Learned estimates of DFT results for possibly hypothetical materials (not first-principles results):

Fe(110) on top of scheelite-structured CaWO₄(112) by ML-r2SCAN+rVV10 (remark: this method failed a lab check) => ideal work of separation 1.1 J/m2
Gd2 O11 Se4 (Pm, monoclinic) by ML-DFT-r2SCAN => me* 5 m_e
TiNb2TaC4 (P21/m), (101) surface by ML-DFT-r2SCAN => H adsorption energy (r2SCAN) 0.0 eV
C₁₀H₁₂N₂O₅ (P2₁, monoclinic) by ML-DFT-r2SCAN (remark: without LO-TO splitting) => highest-frequency Γ mode without LO–TO splitting 3398 cm^-1
Ag2Au3In (Cmmm) by ML-DFT-r2SCAN => plasma energy ħω_p 7.9 eV
Ca2Hf3O8 (C2/m), interstitial C by an ML model of the study of a defect (r2SCAN, against HSE06's band edges) (remark: further charges may be stable) => defect formation energy (DFE) with EF at the center of the band gap, under defect-favoring growth conditions 4.2 eV
Th2Ge (P-31m), Th migration by the vacancy mechanism, path: the easiest by ML-r2SCAN on a learned potential's paths => diffusion barrier 0.9 eV
Ag1 As1 O6 Pt1 (P-31c, trigonal) by ML-DFT-r2SCAN (remark: without LO-TO splitting) => highest-frequency Γ mode without LO–TO splitting 647 cm^-1
V₄W₄Pt intermetallic (I4/mmm, tetragonal) by ML-DFT-r2SCAN => plasma energy ħω_p 4.0 eV
HoScRu2B4 (Pmn21) by ML-DFT-r2SCAN => heat of formation -0.7 eV/atom
amorphous La47Si23Y19Zr11 oxide by ML-r2SCAN+rVV10 (remark: a learned potential made the glass) => density ρ 5.3 g/cm^3
sodium magnesium oxide Na₂Mg₂O₃ (P2₁/c, monoclinic) by ML-DFT-HSE06 => electronic contribution to the dielectric constant 2.7